# A fitted model's guesses (not calculations)

ML-r2SCAN+rVV10 run on Ga2S3 (Cmc21, No. 36) finished: vib. free energy (600 K) = -115 meV per atom
ML-r2SCAN+rVV10 run on Cs3Ba2TaO6 (C2/m, No. 12) finished: vib. free energy (600 K) = -147 meV per atom
ML-r2SCAN run on Ca3Ga2N4 (C2/c) finished: vib. free energy (600 K) = -58 meV per atom
ML-r2SCAN+rVV10 run on Rb2WS4 (Pnma, No. 62) finished: vib. free energy (600 K) = -191 meV per atom
ML-r2SCAN run on Ba9LuNb2 (P2/m) finished: vib. free energy (600 K) = -298 meV per atom
ML-r2SCAN run on Sr4Al5 (P63/mmc, No. 194) finished: vib. free energy (600 K) = -170 meV per atom
ML-r2SCAN+rVV10 run on InOCl (Pmmn) finished: vib. free energy (600 K) = -107 meV per atom
ML-r2SCAN run on ZrPdAgP (P4/nmm) finished: vib. free energy (600 K) = -165 meV per atom
ML-r2SCAN run on CaAl(VO3)2 (C2, No. 5) finished: vib. free energy (600 K) = -19 meV per atom
ML-r2SCAN run on CsGeON (Pca21, No. 29) finished: vib. free energy (600 K) = -90 meV per atom
ML-r2SCAN run on ThIr (Pm-3m, No. 221) finished: vib. free energy (600 K) = -269 meV per atom
ML-r2SCAN run on MgTi2O4 (P21, No. 4) finished: vib. free energy (600 K) = -24 meV per atom
ML-r2SCAN run on HfZrFe4Si4 (I4/mmm, No. 139) finished: vib. free energy (600 K) = -91 meV per atom
ML-r2SCAN+U run on FeNO4 (P2/c, No. 13) finished: vib. free energy (600 K) = -5 meV per atom
ML-r2SCAN run on MgTi2O6 (P321, No. 150) finished: vib. free energy (600 K) = -20 meV per atom
ML-r2SCAN run on Mn3CaO4 (Pmn21) finished: vib. free energy (600 K) = -77 meV per atom
ML-r2SCAN run on Cu3MoO6 (P1, No. 1) finished: vib. free energy (600 K) = -60 meV per atom
ML-r2SCAN run on BaPtAs (P63/mmc, No. 194) finished: vib. free energy (600 K) = -238 meV per atom
ML-r2SCAN run on Ba2IrO4 (I41/acd, No. 142) finished: vib. free energy (600 K) = -110 meV per atom
ML-r2SCAN run on Ba3Ti2Cd2B17 (P-3m1, No. 164) finished: vib. free energy (600 K) = -3 meV per atom
ML-r2SCAN+U+rVV10 run on NaMoO2 (P63mc, No. 186) finished: vib. free energy (600 K) = -52 meV per atom
ML-r2SCAN run on Cs2Ba2O3 (P21/c, No. 14) finished: vib. free energy (600 K) = -202 meV per atom
ML-r2SCAN+rVV10 run on Ga2Sn2Se5 (Pna21) finished: vib. free energy (600 K) = -203 meV per atom
ML-r2SCAN run on CeIrIn5 (P4/mmm, No. 123) finished: vib. free energy (600 K) = -219 meV per atom
ML-r2SCAN+U run on MgMoF7 (P21, No. 4) finished: vib. free energy (600 K) = -73 meV per atom
ML-r2SCAN run on BaClF (P4/nmm, No. 129) finished: vib. free energy (600 K) = -168 meV per atom
ML-r2SCAN run on RbMg4P3 (P4/mmm) finished: vib. free energy (600 K) = -123 meV per atom
ML-r2SCAN run on PtNiNpS3 (Cmcm, No. 63) finished: vib. free energy (600 K) = -146 meV per atom
ML-r2SCAN+U run on BaSb2MnO5 (Pnma, No. 62) finished: vib. free energy (600 K) = -101 meV per atom
ML-r2SCAN+rVV10 run on BaLaInO4 (Pca21, No. 29) finished: vib. free energy (600 K) = -107 meV per atom
ML-r2SCAN run on SrCaW2O8 (P1, No. 1) finished: vib. free energy (600 K) = -58 meV per atom
ML-r2SCAN run on SmAsO4 (I41/a) finished: vib. free energy (600 K) = -36 meV per atom